Machine-learning estimates for possibly hypothetical materials (not calculations).

[ML-r2SCAN+D4] Bi2Te3 [R-3m], temperature: 300: r2SCAN-BTE orientationally averaged lattice thermal conductivity at 300 K in the isotopically pure limit = 1.67 W/m-K
[ML-r²SCAN] sodium vanadium nitride (Na₇VN₄) [P4₂/nmc], at 300 K: κ_lat without phonon-isotope scattering = 2.46 W/m-K